Neural-network predictions for real and hypothetical materials (not simulated directly):

Within ML-DFT (r2SCAN), amorphous Si90B10 oxynitride with 30% N (remark: a learned potential made the glass) is found to have a DC dielectric constant of 4.9. BeAl2SnN12 in C2/m (temperature: 300) was studied in ML-DFT (r2SCAN), where its isotope-pure κ_ph at T = 300 K, averaged over directions (BTE, r2SCAN) equals 5 W/mK.